Task: estimate the ML-HSE06 result for a S antisite on the Zn site in Mg3ZnS4 (#44) (remark: further charges may be stable).
Answer: transition level ε(+/0) measured from the VBM 0.93 eV